{"compound": "barium copper oxide Ba4CuO5", "space_group": "Cmc21", "system": "(150) surface", "method": "ML-RPBE", "RPBE E_ad(OH) [eV]": 0.0}